Task: estimate the ML-r²SCAN+rVV10 result for Eu2Ag4GeBi3 in P-4m2.
Answer: predicted energy gap 0.00 eV

Task: estimate the ML-r²SCAN result for Ge<sub>3</sub>RhN in #63.
Answer: predicted energy gap 0.00 eV

Task: estimate the ML-r²SCAN result for the La-Li-In compound La<sub>3</sub>Li<sub>2</sub>In<sub>2</sub> in #12.
Answer: predicted energy gap 0.00 eV

Task: estimate the ML-r²SCAN result for the manganese lead oxide MnPb<sub>2</sub>O<sub>6</sub> in #162.
Answer: predicted energy gap 0.57 eV

Q: What does ML-r²SCAN give for Mn4RuZr in Cmmm?
A: The predicted energy gap is 0.00 eV.

Task: estimate the ML-r²SCAN+rVV10 result for the lanthanum gallium silver telluride La<sub>4</sub>GaAgTe<sub>4</sub> in #99.
Answer: predicted energy gap 0.00 eV

Task: estimate the ML-r²SCAN result for the tantalum chromium carbide Ta<sub>2</sub>Cr<sub>2</sub>C<sub>3</sub> in #12.
Answer: predicted energy gap 0.00 eV

Q: What does ML-r²SCAN+rVV10 give for Ba<sub>3</sub>AlO<sub>4</sub>Br in #1?
A: The predicted energy gap is 4.44 eV.